Estimated by a model fitted to DFT

According to ML-r2SCAN+rVV10, P-421c Pd4Se(100) on P63/mmc Ti2AlN(0001) has a W_sep of 5.39 J m-2.

At the ML-r2SCAN+rVV10 level, a Ni(110) [Fm-3m]/WC(10-11) [P-6m2] stack shows a W_sep of 4.3 J m-2.

According to ML-r2SCAN+rVV10, Ag(111)/Si-ended RuSi(111) (remark: this method has passed no lab check, and failed one on pairs that react) has a W_sep of 2.3 J m-2.

At the ML-r2SCAN+rVV10 level, an AgCl(110) [Fm-3m]/SnO2(110) [P42/mnm] stack shows a W_sep of 0.97 J m-2.